Estimates, from a fitted model

# ML-estimated formation enthalpy [eV per atom]; ML-estimated atomic volume [Å³]; ML-estimated bulk modulus [GPa]
intermetallic CoPt2 = -0.09, 13.9, 240
Nb2VPb = -0.03, 17.6, 150
Cs2ZnSe2 (cesium zinc selenide) = -1.3, 36, 19
K2PdO3 (potassium palladium oxide) = -1.2, 16.0, 54
K3AlO3 (potassium aluminum oxide) (C2/m) = -2.3, 17.4, 49
intermetallic Yb5Rh4 = -0.67, 21, 100
Al4O13Re2 = -2.5, 9.6, 220
intermetallic Y3Pt2 = -1.0, 24, 90
Bi0.64Sb0.36Hf1.043 = -0.57, 24, 100
Tb2Ti2CoO8 (terbium titanium cobalt oxide) = -3.2, 11.7, 170
RbHgI3 (rubidium mercury iodide) = -0.9, 43, 13
F3LiZn (Pnma) = -2.9, 10.2, 78
intermetallic Mg6Al29V6 = -0.18, 16.3, 100
In2Ru = -0.15, 18.8, 130
RbCuF3 (rubidium copper fluoride) = -2.4, 14.4, 49
NbH3 = -0.08, 7.1, 130
ZnNi3O4 = -1.4, 9.4, 190
HfF (hafnium fluoride) = -2.2, 15.2, 100
NiH2 (nickel hydride) = 0.01, 5.8, 140
AlH2 (aluminum hydride) = 0.00, 11.4, 22
NaReS4 (sodium rhenium sulfide) = -0.59, 23, 21
I0.91Se1.6O0.4 (Pa-3) = -0.14, 31, 12
Cs2NaPdCl6 (cesium sodium palladium chloride) = -1.7, 29, 18
LuO3Sm = -3.9, 14.0, 160